Calculated results with some random noise added

formula  system  method  pair binding energy (positive if bound) for (P_N-V_N)′ from P_N× + V_N′ [eV]
wurtzite gallium mononitride  defect pair of nitrogen-site phosphorus and a nitrogen monovacancy (P_N–V_N)  approximate HSE06  0.83